Approximate values from a learned model for real and hypothetical materials

compound	symmetry	case	method	remark	result
MoSe₂	P6₃/mmc, #194	rhenium at the molybdenum position (Re_Mo)	ML-r²SCAN+rVV10 with HSE06 band edges	further charges may be stable	acceptor ionization energy (0/1-) 1.38 eV
52.8SiO₂-25.8Na₂O-21.4MgO glass (mol%)	-	-	ML-r²SCAN+rVV10	a learned potential made the glass	E-modulus 60 GPa
ScNi₉SnRh₅	Cmm2, #35	-	ML-r2SCAN meta-GGA	without LO-TO splitting	ω_max(Γ) 296 cm⁻¹
amorphous SiO₂/HfO₂ with a mixed-oxide dipole layer (50% Cs, 50% Ta)	-	-	ML-r2SCAN meta-GGA	a learned potential made the glass; this method failed a lab check; the HfO2 is largely crystalline	change in threshold voltage -1.194 V
LiMg₂SiN₄	I4̄2m, #121	-	an ML model of an optimally tuned hybrid with spin-orbit coupling	-	estimated VBM–CBM gap 2.57 eV
Y₂Pd₄GaSn₃	P4̄m2, #115	-	ML-r2SCAN meta-GGA	-	bulk modulus B 108 GPa
MgSiO3	C2/c	Al on Mg's site, in the growth that favours it most	ML-r²SCAN with HSE06 band edges	further charges may be stable	formation energy for E_F in the middle of the band gap -0.26 eV
amorphous Ho2O3 on 4H-SiC	-	-	ML-r²SCAN with hybrid band edges	a learned potential made the glass; this method failed a lab check; 4f levels left out	ΔE_c (Ho₂O₃ relative to 4H-SiC) -0.27 eV
CaLa₇Y₄	P1̄, #2	-	ML-r2SCAN meta-GGA	-	bulk modulus B 26.5 GPa
Ba₂SnBi₂Pd₃	P2/c, #13	-	ML-r2SCAN meta-GGA	-	formation energy per atom -0.74 eV per atom
Ag₂BeGeO₄	Pc, #7	-	ML-r2SCAN meta-GGA	-	hole mass 4.8 m_e
P41212 TeO2(110) on Cmcm AgCuS(110), fit 2	-	-	ML-r²SCAN+rVV10	this method failed a lab check	ideal work of separation 0.66 J m⁻²